Surrogate-model predictions

* wurtzite AlN (P63mc), nearest-neighbor pair of Fe substituting for Al and Ca at an Al site: ML-predicted HSE06 energy lowering upon pairing, Ca_Al(-1) + Fe_Al(-1) → Ca_Al–Fe_Al(-2) -0.43 eV
* zinc-blende InP (F-43m), complex of sulfur in place of one phosphorus atom and a copper atom at an interstitial site: surrogate HSE06 pair binding energy (S_P(+1) + Cu_i(+1) + 2 e⁻ → S_P–Cu_i(0)) -0.28 eV
* 4H-SiC, complex of phosphorus on the carbon site and interstitial lithium: ML-predicted HSE06 complex binding energy for total charge +2 -0.28 eV
* HfO2 (Pca21), P at an O site beside Al in place of one Hf atom: ML-predicted HSE06 binding energy (positive if they attract) (Al_Hf(-1) + P_O(-1) → Al_Hf–P_O(-2)) 0.41 eV
* wurtzite BeO, nearest-neighbor pair of P at an O site and an In atom occupying a Be site: surrogate HSE06 binding energy evaluated at the conduction band's bottom 0.26 eV
* monoclinic ZrO2 (P21/c), Cl on O's site next to W on Zr's site: ML-predicted HSE06 association energy for Cl_O(+1) + W_Zr(+1) → Cl_O–W_Zr(+2) 0.03 eV
* anatase TiO2, Mg at a site normally held by Ti in the first coordination shell of substitutional Si on the Ti site: ML-HSE06 energy lowering upon pairing, Mg_Ti(+1) + Si_Ti(0) → Mg_Ti–Si_Ti(+1) 0.64 eV
* wurtzite GaN, Mg at a Ga site beside substitutional Cl on the N sublattice: ML-predicted HSE06 binding energy (positive if they attract) (between neutral defects) 4.14 eV
* zinc-blende GaP, substitutional Zn on the Ga site as a nearest neighbour of the Zn_Ga substitutional defect: ML-predicted HSE06 fixed-charge binding energy (q = 0) 0.04 eV
* molybdenite (MoS2) (P63/mmc), complex of Si occupying one Mo site and Mg occupying one Mo site at nearest-neighbour separation: surrogate HSE06 charge-conserving binding energy for Mg_Mo(-1) + Si_Mo(-1) → Mg_Mo–Si_Mo(-2) 0.64 eV
* crystalline InGaZnO4, with Ga and Zn ordered in rows, complex of Na substituting for Zn and Cd occupying one Ga site at nearest-neighbour separation: surrogate HSE06 binding energy evaluated at the conduction band's bottom -0.38 eV
* β-Ga2O3, complex of the Fe_Ga substitutional defect and the N_i defect at nearest-neighbour separation: surrogate HSE06 Fermi-level-dependent binding energy at mid-gap 0.11 eV
* cubic diamond (C), Ti substituting for C as a nearest neighbour of interstitial Cl: ML-HSE06 binding energy (positive if they attract) (Ti_C(0) + Cl_i(0) → Ti_C–Cl_i(0)) 1.39 eV
* alpha-quartz GeO2 (P3121), Si substituting for Ge paired with an extra Fe atom between lattice sites at nearest-neighbour distance: ML-HSE06 complex binding energy, Si_Ge(0) + Fe_i(+1) → Si_Ge–Fe_i(+1) -0.04 eV
* α-quartz SiO2 (P3221), nearest-neighbour configuration of substitutional C on the O site and Ca substituting for Si: ML-HSE06 reaction energy gain for C_O(+2) + Ca_Si(0) → C_O–Ca_Si(+2) 7.65 eV
* zircon-type ZrSiO4, Ca on Zr's site next to Zn on Si's site: estimated HSE06 binding energy (positive if they attract) (Ca_Zr(-2) + Zn_Si(0) → Ca_Zr–Zn_Si(-2)) 0.5 eV
* c-Si, Se-on-Si substitution with one Cu atom in an interstitial position as its nearest neighbour: estimated HSE06 binding energy (positive if they attract) (between neutral defects) 0.78 eV
* rock-salt MgO, nearest-neighbour configuration of Hf at a site normally held by Mg and an extra F atom between lattice sites: surrogate HSE06 binding energy evaluated at the valence band's top -0.54 eV
* alpha-Al2O3 (R-3c), Br substituting for O immediately neighbouring the Sc-on-Al substitution: ML-predicted HSE06 binding energy (positive if they attract) (between neutral defects) 0.91 eV
* CuAu-I ordered InGaAs2 (P-4m2), nearest-neighbour configuration of the O_As substitutional defect and a single B atom replacing In, an ordered alloy: ML-estimated HSE06 binding energy of the complex formed via B_In(0) + O_As(+1) → B_In–O_As(+1) 0.1 eV
* cubic ZnS, complex of an Ag atom occupying a Zn site and Ca at a Zn site: surrogate HSE06 pair binding energy at total charge -1 0.04 eV
* HfZrO4 (Pc), Mn on Zr's site next to a vacancy of Zr, an ordered alloy: ML-estimated HSE06 complex binding energy with E_F at the conduction band's bottom -1.51 eV
* rhombohedral LaAlO3, one Sc atom in place of a host La atom paired with the Na_i defect at nearest-neighbour distance: ML-estimated HSE06 binding energy (positive if they attract) (Sc_La(+1) + Na_i(+1) → Sc_La–Na_i(+2)) 0.27 eV
* germanium, Zn occupying one Ge site as a nearest neighbour of a single Fe interstitial: ML-estimated HSE06 defect-pair binding energy for Zn_Ge(-2) + Fe_i(+1) + h⁺ → Zn_Ge–Fe_i(0) 1.03 eV
* wurtzite ZnO, N at an interstitial site with a single H interstitial as its nearest neighbour: ML-predicted HSE06 fixed-charge binding energy (q = +2) -0.03 eV
* 2H-WSe2 (P63/mmc), nearest-neighbor pair of titanium replacing a tungsten atom and substitutional phosphorus on the selenium sublattice: ML-HSE06 binding energy (attraction positive) for P_Se(0) + Ti_W(0) → P_Se–Ti_W(0) 0.2 eV